Estimates, from a fitted model

For each compound: ML-estimated phonon thermal conductivity [W m⁻¹ K⁻¹]; ML-estimated formation enthalpy per atom [eV atom⁻¹]; ML-estimated thermal conductivity λ [W/(m K)]; ML-estimated highest zone-centre phonon frequency [wavenumbers]; ML-estimated bulk modulus [GPa]
YbSnFe | 3.35 -0.42 2.88 216 69
NiPtP | 2.64 -0.52 10.8 391 204